Machine-learning estimates, not calculations

When ZrW2(110) on top of Cu3Au(100) is calculated with surrogate r²SCAN+rVV10, the work of separation is 4.43 J/m².
We ran surrogate r²SCAN+rVV10 on P4/mmm MnIr(101) on P63/mmc Ho(10-10) and found that its work of separation is 3.44 J/m².
When PbTe(100) on top of FeSi(100) is calculated with surrogate r²SCAN+rVV10, the work of separation is 1.68 J/m².
When IrSi(011) on top of Tm2O2S(01-11) is calculated with surrogate r²SCAN+rVV10 (remark: this method failed a lab check: work of separation), the work of separation is 1.54 J/m².
When PdTe(10-10) on top of ScRh3(100) is calculated with surrogate r²SCAN+rVV10, the work of separation is 2.51 J/m².
When TaN(10-11) (P-6m2) on top of α-W(111) is calculated with surrogate r²SCAN+rVV10, the work of separation is 5.34 J/m².
When C2/c Pd5B2(201) on Fm-3m Pd(111) is calculated with surrogate r²SCAN+rVV10, the work of separation is 3.4 J/m².
We ran surrogate r²SCAN+rVV10 on V8N(110) on top of Cu(110) and found that its work of separation is 3.87 J/m².
When Be(0001) on top of AlB2(0001) is calculated with surrogate r²SCAN+rVV10, the work of separation is 2.86 J/m².
When NbGe2(10-10) on top of NiSi(001) is calculated with surrogate r²SCAN+rVV10, the work of separation is 3.27 J/m².
When P-6m2 WC(10-10) on Im-3m Na(100) is calculated with surrogate r²SCAN+rVV10, the work of separation is 1.48 J/m².
When Co2AlSi2(0001) on top of KF(100) is calculated with surrogate r²SCAN+rVV10 (remark: this method failed a lab check: work of separation), the work of separation is 0.41 J/m².